Neither calculated nor measured, every value below is a machine-learned model's estimate of what the named method would find. Some random noise has been added.

Our estimated HSE06 estimate of the pair binding energy (energy of the isolated neutral defects minus that of the neutral pair) for the Sb-on-Be substitution paired with a single O vacancy at nearest-neighbour distance in wurtzite BeO is 3.96 eV.
The relaxed separation energy per unit area for the Sb(0001)/Ti-ended Ti2SnC(0001) (211 MAX structure) interface after the addition of O at a dose of 8.7e14 cm^-2 (remark: this method has passed no lab check, and failed one on pairs that react), according to estimated r2SCAN+rVV10, is 0.41 J/m².
With estimated HSE06, the trap binding energy (last interstitial only, all species neutral, positive if trapped) for a monovacancy with three P substituted in its first shell in germanium with an interstitial Cu atom attached is 3.60 eV.
Evaluating the defect-defect binding energy for ZnO containing the vanadium interstitial and one Cl atom in place of a host O atom as nearest neighbours (remark: all defects neutral) with estimated HSE06 gives -1.5 eV.
Evaluating the interface segregation energy (lowest-energy interface site minus semiconductor bulk site) for a single Ag interstitial at an interface site in the amorphous Tm0.9Zn0.1O1.45/Ge(001) stack (remark: an idealized interface; a learned potential made the glass) with estimated r2SCAN gives -1.8 eV.
